Compound; Space group; Method; Result
Ba₂IrN; Immm; ML-r2SCAN+rVV10; elastic stiffness C66 14.2 GPa
Tl₂Si₂Ni₄O₁₃; P2₁; ML-r2SCAN+U; formation energy per atom including spin-orbit coupling -1.49 eV/atom
OsPtAg; R3̄m; ML-r2SCAN; reflectance at 650 nm 69.8 %
ZnAl₂TeS₃; P1; ML-r2SCAN; ΔE to next CB 0.43 eV
Cu₈Au₂Zn; Fmmm; ML-r2SCAN; DOS spin polarization at E_F -5 %
La2SnCo4; Cmmm; ML-r2SCAN; theoretical density 7.47 g/cm³
Mg₂ZnS₃; Fdd2; ML-r2SCAN; piezoelectric voltage constant g_33 maximized over crystal orientation 72 mV m/N
In0.25Al0.75As0.375P0.625/GaAs on GaP0.625Sb0.375(110); -; ML-HSE06 + SOC; predicted band gap E_g of GaAs 1.20 eV
Co₂Ge₃O₈; Pmn2₁; ML-r2SCANh; theoretical density 5.80 g/cm³
CaNb₂Re₃; P4/mmm; ML-r2SCAN; lowest-energy plasmon 14.5 eV
Ta₃Ni₂Au; P4/mmm; ML-r2SCAN; electronic density of states N(E_F) with SO coupling 0.75 per eV per atom
NiZnTe₄; P2/m; ML-r2SCAN+rVV10; magnetic moment 0.001 μB per atom